Machine-learning estimates, not calculations

ML-predicted r2SCAN+rVV10 run on P6/mmm MgB2(10-11) on P2/c ScTaO4(110) (remark: this method failed a lab check: work of separation) finished: work of separation = 1.21 J m-2
ML-predicted r2SCAN+rVV10 run on P4/nmm LaOF(001) on Fd-3m Co3O4(100) finished: work of separation = 1.86 J m-2
ML-predicted r2SCAN+rVV10 run on ScAl₃(111)/MgTi₂O₅(001) stack (remark: this method failed a lab check: work of separation) finished: work of separation = 1.44 J m-2
ML-predicted r2SCAN+rVV10 run on TaAs(103)/HfS₃(001) stack (remark: this method failed a lab check: work of separation) finished: work of separation = 0.58 J m-2
ML-predicted r2SCAN+rVV10 run on PbClF(001)/CsHgF₃(100) stack finished: work of separation = 0.42 J m-2
ML-predicted r2SCAN+rVV10 run on PrMg(100)/Ti₄O₅(101) stack finished: work of separation = 2.9 J m-2
ML-predicted r2SCAN+rVV10 run on SmRh(110)/LuRh₂(110) stack finished: work of separation = 3.34 J m-2
ML-predicted r2SCAN+rVV10 run on ZrTe(101̄0)/Mg₂V₂O₇(001) stack (remark: this method failed a lab check: work of separation) finished: work of separation = 0.37 J m-2
ML-predicted r2SCAN+rVV10 run on Y₂SiO₅(111̄)/In₆S₇(001) stack finished: work of separation = 0.65 J m-2
ML-predicted r2SCAN+rVV10 run on Ima2 Sr2In2O5(100) on Fd-3m MgRh2O4(100) finished: work of separation = 3.17 J m-2
ML-predicted r2SCAN+rVV10 run on ZrS(001)/Pd₃Sn(100) stack finished: work of separation = 1.93 J m-2
ML-predicted r2SCAN+rVV10 run on Sb₂O₃(100) covered by Ni(111) (remark: this method failed a lab check: a work of adhesion's change between two substrates) finished: work of separation = 0.76 J m-2
ML-predicted r2SCAN+rVV10 run on Cmcm ScGe(001) on R-3m PtTe(0001) finished: work of separation = 1.09 J m-2
ML-predicted r2SCAN+rVV10 run on Ti₅Si₄(100)/Li₂S(111) stack (remark: this method failed a lab check: work of separation) finished: work of separation = 1.08 J m-2
ML-predicted r2SCAN+rVV10 run on ZrH₂(101)/Sr(0001) stack finished: work of separation = 1.19 J m-2
ML-predicted r2SCAN+rVV10 run on monoclinic MoO₂(010)/Al₄C₃(0001) stack (remark: this method failed a lab check: work of separation) finished: work of separation = 1.16 J m-2
ML-predicted r2SCAN+rVV10 run on MgAu(100)/Y₂Si₂O₇(010) stack (remark: this method failed a lab check: work of separation) finished: work of separation = 1.43 J m-2
ML-predicted r2SCAN+rVV10 run on RbO(001)/TiS₃(001) stack finished: work of separation = 0.39 J m-2
ML-predicted r2SCAN+rVV10 run on Tl(101̄0)/Al₅C₃N(0001) stack (remark: this method failed a lab check: work of separation) finished: work of separation = 0.58 J m-2
ML-predicted r2SCAN+rVV10 run on Ti₂O₃(0001)/Pd₁₃Te₃(111) stack finished: work of separation = 2.51 J m-2
ML-predicted r2SCAN+rVV10 run on Ca₃VN₃(010)/TeO₃(0001) stack finished: work of separation = 3.78 J m-2
ML-predicted r2SCAN+rVV10 run on I4/mcm Nb5Ge3(211) on Im-3m Nb(110) finished: work of separation = 3.9 J m-2
ML-predicted r2SCAN+rVV10 run on NbB₂(101̄1)/YIr₂(111) stack finished: work of separation = 3.33 J m-2
ML-predicted r2SCAN+rVV10 run on P42/mnm IrO2(101) on C2/m Lu2Si2O7(010) (remark: this method failed a lab check: work of separation) finished: work of separation = 1.11 J m-2